These calculated values have been blurred a little, so none is exact

We ran approximate HSE06 on the V_O-V_O complex in wurtzite BeO (remark: v_O–v_O(+4) may not be converged) and found that its transition level above valence band (+4/+2) is 2.73 eV.